Rough figures, taken from calculations and perturbed at random

crystal & case & theory & (0/1−) acceptor level above the valence band [eV] \\
\hline
monoclinic HfO2 & F–N defect pair (F_O–N_O) & approximate hybrid DFT (HSE06) & 5.29 \\